Surrogate-model predictions

ML-HSE run on C [Fd-3m], Ge on C's site next to interstitial Mn finished: pairing energy ((Ge(C)–Mnᵢ)¹⁺ formed from Ge(C)⁰ + Mnᵢ¹⁺, isolated defects minus complex) = 0.44 eV
surrogate HSE run on InP, Hf–vacancy complex (Hf(In)–V(P)) finished: pairing energy ((Hf(In)–V(P))²⁺ formed from Hf(In)¹⁺ + V(P)¹⁺, isolated defects minus complex) = -0.26 eV
estimated HSE run on ZnSe, Ni–H complex (Ni(Zn)–Hᵢ) finished: pairing energy (neutral defects, isolated defects minus complex) = 1.37 eV
ML-predicted HSE run on rutile SnO2 [P42/mnm], Cl on O's site next to a vacancy of O finished: pairing energy (neutral defects, isolated defects minus complex) = 0.42 eV